Sr₂GaPd₅ (I4mm) | ML-r²SCAN | predicted VBM–CBM gap 0.0 eV
orthorhombic Mo₂C(101) on monoclinic InGa₃N₄(010) [wurtzite (11-20)] | ML-r2SCAN+rVV10 with HSE06 band edges (remark: this method failed a lab check) | electron barrier height 0.3 eV
Hf₃RuSb₄ (P4/m) | ML-r2SCAN+rVV10 | formation energy per atom -0.5 eV atom⁻¹
Pb3GeS4 (Pm), (30-2) surface, from the bulk band edges | ML-HSE06 | ionization potential (IP) 4.9 eV
SrMgMoO5 (P-1) | ML-r²SCAN | predicted VBM–CBM gap 2.9 eV
La2NiPtSi4 (Amm2) | ML-r²SCAN | predicted VBM–CBM gap 0.0 eV
(001)-oriented Ti₂RuO₆ surface (Pmma) | an ML model of the study of adsorption in HSE06 (starting from r2SCAN's structures) | ΔE_ads(OH) at the HSE06 level 2.0 eV
Zr₂CO (Cmm2) | ML-r²SCAN | formation energy per atom -1.9 eV atom⁻¹
Hg₀.₁₈₇₅Zn₀.₈₁₂₅S₀.₂₅Se₀.₇₅/InAs heterojunction (substrate: InP(001)) | ML-HSE06+SOC (remark: this method failed a lab check) | VBO (Hg₀.₁₈₇₅Zn₀.₈₁₂₅S₀.₂₅Se₀.₇₅ − InAs) -0.8 eV
KNbO₃/Sr₀.₅Pb₀.₅HfO₃ heterojunction (substrate: SrTiO₃(001)) | an ML model of a dielectric-dependent hybrid+SOC (remark: this method failed a lab check) | CBO (Sr₀.₅Pb₀.₅HfO₃ − KNbO₃) 1.9 eV
AlW (Cmmm), (001) surface | an ML model of the study of adsorption in HSE06+D4 (starting from r2SCAN's structures) | ΔE_ads(CO) at the HSE06-D4 level -1.9 eV
Ta3Si2 (P4/mbm), (201) surface | ML-r²SCAN | work function Φ 4.5 eV